Machine-learning estimates (not first-principles results):

With ML-r²SCAN, we obtain for InAlO2 in P41 an estimated least direct gap slope with log volume of 1.09 eV.

With ML-r²SCAN+rVV10, we obtain for Yb₂OSF₂ in No. 1 an estimated least direct gap slope with log volume of -0.92 eV.

Calculations on LiC₃O₄N in No. 61 with ML-r²SCAN yield an estimated least direct gap slope with log volume of 0.81 eV.

Calculations on HfSe₃ in No. 11 with ML-r²SCAN+rVV10 yield an estimated least direct gap slope with log volume of 3.12 eV.